Surrogate-model predictions:

| Crystal | Space group | Method | Maximum TSM electromechanical coupling k² [%] |
|---|---|---|---|
| MgInGaSe4 | I-4, No. 82 | ML-r2SCAN+rVV10 and r2SCAN | 1.9 |
| Mg3Be3Bi2Sb2S12 | Pna21, No. 33 | ML-r²SCAN | 1.4 |
| Ba2ZrF8 | I222, No. 23 | ML-r2SCAN and HSE06 | 1.3 |
| ZnGaAlPoSe3 | P1, No. 1 | ML-r2SCAN+rVV10 and r2SCAN | 0.4 |
| Sm3Si2O7Cl3 | P21 | ML-r²SCAN | 2.2 |
| MnCrTaO6 | P42nm, No. 102 | ML-r2SCAN+U and HSE06 | 0.4 |
| K3SnF7 | Cm | ML-r²SCAN | 1.9 |
| Cu3TaTeSe2S | Cm, No. 8 | ML-r2SCAN and PBEsol+U | 1.0 |
| Ba3Ga2Si4O14 | C2 | ML-r2SCAN+U and HSE06 | 3.4 |
| Li2In2SiS6 | Cc | ML-r²SCAN | 2.8 |
| AgCuFe2S6(S2) | P1, No. 1 | ML-PBEsol+U | 1.1 |
| BaZrAg2GeSe4S3 | I222, No. 23 | ML-r2SCAN+rVV10 and r2SCAN | 1.7 |
| Ag2GeSeS2 | Imm2, No. 44 | ML-r2SCAN+rVV10 and r2SCAN | 3.9 |
| Cd2CaO3 | Cmc21, No. 36 | ML-r²SCAN | 40.0 |
| Ag3AsSe2O2 | Cmm2, No. 35 | ML-r2SCAN+rVV10 and r2SCAN | 8.0 |
| Ca5Y2TiMoO12 | P-6m2 | ML-r²SCAN | 1.0 |
| MgAl2Si2O8 | Pca21, No. 29 | ML-r²SCAN | 0.6 |
| LiCoP3O9 | P-6c2, No. 188 | ML-r2SCAN+U and HSE06 | 0.1 |
| BaLi3Si2Ag2Te5S2 | Cc, No. 9 | ML-r2SCAN+rVV10 and r2SCAN | 2.2 |
| Cd2Si2As3P | C2, No. 5 | ML-r²SCAN | 0.3 |
| NaIn28Co3Se24S21 | I41md, No. 109 | ML-r²SCAN | 1.4 |
| AgAlGeS4 | I-4, No. 82 | ML-r²SCAN | 2.2 |
| YBiTe3 | R3m | ML-r2SCAN+rVV10 and r2SCAN | 6.9 |
| Ba3Li2SiSe5S2 | C2, No. 5 | ML-r2SCAN+rVV10 and r2SCAN | 3.1 |
| Li8SiO6 | P63cm, No. 185 | ML-r²SCAN | 0.1 |
| Cd4TeSe2S | I-42m, No. 121 | ML-r2SCAN+rVV10 and r2SCAN | 2.1 |
| CaScMo2O8 | I-4, No. 82 | ML-r2SCAN+U and HSE06 | 4.4 |
| AgInSi2Se6 | C2, No. 5 | ML-r2SCAN+rVV10 and r2SCAN | 1.5 |
| AlZnGa3SiTe6S3 | P1, No. 1 | ML-r2SCAN+rVV10 and r2SCAN | 0.6 |
| ZnCdS2 | I-42d | ML-r2SCAN+rVV10 and r2SCAN | 2.5 |
| Be8Zn4Te3Se6S3 | P21 | ML-r2SCAN+rVV10 and r2SCAN | 0.3 |
| MgPbZr(PO4)3 | Cc, No. 9 | ML-PBEsol+U | 0.6 |